Approximate values from a learned model for real and hypothetical materials

With ML-DFT-HSE06, we obtain for RaFe₂(TeO₄)₂ (P1, triclinic) an ion-clamped dielectric constant of 4.0.
With ML-DFT-r2SCAN, we obtain for terbium borate (R-3c, rhombohedral) an ion-clamped dielectric constant of 3.3.
Calculations on TeGeS₃ (P2₁/c, monoclinic) with ML-HSE06, on the structure from r2SCANh yield a high-frequency dielectric constant (HSE06) of 6.7.
With ML-DFT-HSE06, we obtain for SbO(SO₄) (P-1, triclinic) an ion-clamped dielectric constant of 3.6.
Calculations on BiAuO₃ (Pbcm, orthorhombic) with ML-PBEsol+U yield an ion-clamped dielectric constant of 8.
With ML-DFT-r2SCAN, we obtain for SiPbGeO₄ (P2₁2₁2₁, orthorhombic) an ion-clamped dielectric constant of 4.0.
Calculations on RbTaWO₆ (Ima2, orthorhombic) with ML-DFT-r2SCAN yield a high-frequency dielectric constant ε∞ (r2SCAN) of 4.3.
With ML-r2SCAN+rVV10 and HSE06, we obtain for K₈V₇RhSe₁₆ (C2/c, monoclinic) an ion-clamped dielectric constant of 6.1.
With ML-DFT-HSE06, we obtain for CsY6VPbO13 (C2) an ion-clamped dielectric constant of 3.8.
Calculations on CuAs2O6 (C2/m) with ML-r2SCAN and HSE06 yield an ion-clamped dielectric constant of 3.9.
Calculations on Cd₃BeSe₄ (I-42m, tetragonal) with ML-DFT-r2SCAN yield an ion-clamped dielectric constant of 6.3.
With ML-DFT-r2SCAN, we obtain for In₂HfO₅ (Cmcm, orthorhombic) an ion-clamped dielectric constant of 3.9.
With ML-DFT-r2SCAN, we obtain for Lu₂Zr₂O₇ (C2/m, monoclinic) an ion-clamped dielectric constant of 3.6.
With ML-r2SCANh, we obtain for Rb₄MoO₅ (R3m, rhombohedral) an ion-clamped dielectric constant of 2.6.
With ML-r2SCAN and r2SCAN+rVV10, we obtain for HfAs₂Se₆ (R3, rhombohedral) an ion-clamped dielectric constant of 9.
Calculations on Ca2GeO4 (P4122) with ML-DFT-HSE06 yield an ion-clamped dielectric constant of 3.2.
Calculations on Mg2ZnF6 (Pnnm) with ML-r2SCAN and HSE06 yield an ion-clamped dielectric constant of 2.0.
With ML-DFT-r2SCAN, we obtain for Ga₅O₆(BO₃) (Cmc2₁, orthorhombic) a high-frequency dielectric constant ε∞ (r2SCAN) of 3.2.
With ML-DFT-HSE06, we obtain for Pu3Zn5Mo4O22 (Pnc2) an ion-clamped dielectric constant of 5.1.
Calculations on NaGdP₂Rh₂S₉ (C2/m, monoclinic) with ML-DFT-r2SCAN yield a high-frequency dielectric constant ε∞ (r2SCAN) of 6.9.
With ML-DFT-HSE06, we obtain for Na3AlMo2S6(AsS4)2 (P-1) an ion-clamped dielectric constant of 5.1.
Calculations on Se₂S (P1, triclinic) with ML-DFT-HSE06 yield an ion-clamped dielectric constant of 5.8.
With ML-DFT-HSE06, we obtain for In₂SiS₅ (P-1, triclinic) an ion-clamped dielectric constant of 6.0.
Calculations on LaSc₇Al₂Cr₂O₁₈ (Cm, monoclinic) with ML-DFT-HSE06 yield an ion-clamped dielectric constant of 4.1.